Formula & Space group & Case & Method & Remark & Result \\
\hline
Na2ZnSiSe4 & I-4 & Zn vacancy, in the growth that favours it most & ML-r2SCAN with HSE06 band edges & further charges may be stable & formation energy with the Fermi level at midgap 0.40 eV \\
Ga3Ag4Te3Au4 & Pbam & - & ML-r2SCAN meta-GGA & - & plasma frequency 3.33 eV \\
Sc11W12MoO48 & P2/m, monoclinic & - & ML-r2SCAN+U & without LO-TO splitting & highest phonon wavenumber at q = 0 (without LO–TO splitting) 843 cm-1 \\
Mg2OS (010) surface & Pmmn, orthorhombic & from the bulk band edges & ML-HSE06 hybrid DFT & - & VBM depth below vacuum 5.22 eV \\
Sr0.5Pb0.5TiO3/LaInO3 on KTaO3(001) & - & - & an ML model of a dielectric-dependent hybrid + spin-orbit coupling & this method failed a lab check & conduction band offset of LaInO3 with respect to Sr0.5Pb0.5TiO3 1.53 eV \\
Al3Sc(111) coating on orthorhombic perovskite-structured CaZrO3(001) & - & - & ML-r2SCAN+rVV10 with HSE06 band edges & - & electron injection barrier 1.23 eV \\
Al(111) coating on molybdenum disilicide-structured WSi2(101) & - & - & ML-r2SCAN+rVV10 & this method failed a lab check & work of separation 2.41 J/m2 \\
Sc4SiS2 (010) surface & Cmc2_1, orthorhombic & - & ML-r2SCAN meta-GGA & - & vacuum work function 3.38 eV \\
LiSi2P3 & Cmc2_1, orthorhombic & - & ML-r2SCAN meta-GGA & - & incompressibility 69 GPa \\
ordered MgSnAs1.5P0.5 & C2, monoclinic & H_i center, in the growth that favours it most & ML-r2SCAN+rVV10 with HSE06 band edges & further charges may be stable & formation energy with the Fermi level at midgap 1.38 eV \\
CaPdMg & P2_1/c, monoclinic & - & ML-r2SCAN meta-GGA & - & intrinsic resistivity at 300 K 15.3 μΩ-cm \\
ScCo2Pt2 (112) surface & I4/mmm, tetragonal & - & ML-r2SCAN meta-GGA & - & vacuum work function 4.45 eV \\
Fe(110) coating on zircon-structured ZrSiO4(100) & - & - & ML-r2SCAN+rVV10 with HSE06 band edges & - & electron injection barrier 1.98 eV \\
InxGa1−xAs (x = 0.4375)/In0.5625Ga0.4375As0.125P0.875 heterostructure, pseudomorphic on In0.9125Al0.0875As(001) & - & - & ML-HSE06 + spin-orbit coupling & this method failed a lab check & conduction band offset of In0.5625Ga0.4375As0.125P0.875 with respect to In0.4375Ga0.5625As 0.40 eV \\
HgIn2Te4 & P2_12_12_1, orthorhombic & - & ML-r2SCAN+rVV10 & - & incompressibility 27.3 GPa \\
Cs2(SeH)I & R3m, rhombohedral & - & ML-r2SCAN+rVV10 & - & incompressibility 11.2 GPa \\
Hf2Co2SbBi & I-42d & Fe on Co's site & an ML model of the study of a defect (r2SCAN, against HSE06's band edges) & further charges may be stable & ΔH_f of the defect at E_F = E_VBM + E_g/2 in its most favorable growth limit 0.60 eV \\
Rh(111) coating on FeB-structured TiSi(001) & - & - & ML-r2SCAN+rVV10 & this method failed a lab check & work of separation 4.78 J/m2 \\
K0.5Ag0.5NbO3/Y0.5Bi0.5GaO3 on LaScO3(001) & - & - & an ML model of a dielectric-dependent hybrid + spin-orbit coupling & this method failed a lab check & valence band offset of K0.5Ag0.5NbO3 with respect to Y0.5Bi0.5GaO3 -0.40 eV \\
Ta & Im-3m & dilute Si solute & ML-r2SCAN meta-GGA & - & solution energy relative to the elemental solute -0.68 eV \\
Ce(001) coating on trigonal boria-structured B2O3(01−11) & - & - & ML-r2SCAN+rVV10 with HSE06 band edges & - & electron injection barrier 2.43 eV \\
MoSeS & P-6m2, hexagonal & Mg_i center, in the growth that favours it most & ML-r2SCAN+rVV10 with HSE06 band edges & further charges may be stable & formation energy with the Fermi level at midgap 1.98 eV \\
Ga(010)/ML GaTe contact & - & - & ML-r2SCAN+rVV10 with HSE06 band edges & this method failed a lab check & electron injection barrier 0.66 eV \\
Ba2GeO4 & Pnma & Ba migration by the vacancy mechanism, charge: 2, path: the easiest & ML-r2SCAN on a learned potential's paths & - & E_m 1.40 eV \\
Ag(110)/ML ZrS2 contact & - & - & ML-r2SCAN+rVV10 & - & unrelaxed separation energy per unit area 0.92 J/m2 \\
rhombohedral InF3(10-14) grown on tetragonal ZnSnP2(110) & - & - & ML-r2SCAN+rVV10 with HSE06 band edges & - & valence band offset of InF3 with respect to ZnSnP2 -4.98 eV \\
a-ZrTaWOx (Zr:Ta:W = 61:32:7) & - & - & ML-r2SCAN with HSE06's shift & a learned potential made the glass; this method failed a lab check & estimated E_Tauc 4.50 eV \\
LaCdAsSe & Pmmn & - & ML-r2SCAN+rVV10 & - & electron effective mass m* 0.33 mₑ \\
Sn(100) coating on BN(110) (zinc blende type) & - & - & ML-r2SCAN+rVV10 with HSE06 band edges & - & electron injection barrier 2.29 eV \\
TaNbGeC & P4/mmm & - & ML-r2SCAN meta-GGA & - & shear modulus of elasticity 100 GPa \\
NaMg4Ta9Ga2B24 & P6/mmm, hexagonal & - & ML-r2SCAN meta-GGA & - & incompressibility 160 GPa \\
ZnPt2 (013) surface & Immm, orthorhombic & - & an ML model of the study of adsorption in HSE06+D4 (starting from r2SCAN's structures) & - & HSE06-D4 adsorption energy of NH3 -1.09 eV \\